Output of a DFT surrogate for possibly hypothetical materials (not simulated directly).

Al7BN8 (Cm), Mg on Al's site by ML-r²SCAN with HSE06 band edges (remark: further charges may be stable) => transition level below conduction band (0/-1) 4.0 eV
CaTeO4 (Pbcn), I on O's site by ML-HSE06 (remark: further charges may be stable) => transition level below conduction band (0/-1) 1.1 eV
BiMgBa2Sb (Cmc2_1), nickel-on-magnesium substitution by ML-HSE06 (remark: further charges may be stable) => transition level below conduction band (0/-1) 0.6 eV
SrGeTeO6 (P312), interstitial oxygen by ML-r²SCAN with HSE06 band edges (remark: further charges may be stable) => transition level below conduction band (0/-1) 1.4 eV
ZnCu2SiS4 (Pmn2_1), phosphorus-on-silicon substitution by ML-r²SCAN with HSE06 band edges (remark: further charges may be stable) => transition level below conduction band (0/-1) 1.0 eV
ZrMgN2 (R-3m), manganese-on-zirconium substitution by ML-r²SCAN with HSE06 band edges (remark: further charges may be stable) => transition level below conduction band (0/-1) 0.8 eV
Ca4P6O19 (P-1), N on O's site by ML-DD-RSH-CAM (remark: further charges may be stable) => transition level below conduction band (0/-1) 6.1 eV
MgAs2 (I4122), Fe on As's site by ML-DD-RSH-CAM (remark: further charges may be stable) => transition level below conduction band (0/-1) 0.7 eV
GaCuS2 (I-42d), magnesium-on-gallium substitution by ML-r²SCAN with HSE06 band edges (remark: further charges may be stable) => transition level below conduction band (0/-1) 2.1 eV
Zn2CaAs2 (P-3m1), antisite zinc on the calcium sublattice by ML-r²SCAN with HSE06 band edges (remark: further charges may be stable) => transition level below conduction band (0/-1) 0.4 eV
CdInSbTe (R3m), N on Te's site by ML-HSE06 (remark: further charges may be stable) => transition level below conduction band (0/-1) 0.8 eV
MgP2 (P4_32_12), silicon-on-phosphorus substitution by ML-r²SCAN with HSE06 band edges (remark: further charges may be stable) => transition level below conduction band (0/-1) 1.0 eV
SmCsSiS4 (P2_12_12_1), nitrogen-on-sulfur substitution by ML-DD-RSH-CAM (remark: further charges may be stable; 4f levels left out) => transition level below conduction band (0/-1) 2.9 eV
AgBaP (I-4), interstitial silver by ML-DD-RSH-CAM (remark: further charges may be stable) => transition level below conduction band (0/-1) 0.0 eV
LiNaAl2Te4 (I-42m), Na vacancy by ML-r²SCAN+rVV10 with HSE06 band edges (remark: further charges may be stable) => transition level below conduction band (0/-1) 2.0 eV
Sr6Y2Al4O15 (C2), Zr on Y's site by ML-HSE06 (remark: further charges may be stable) => transition level below conduction band (0/-1) 0.1 eV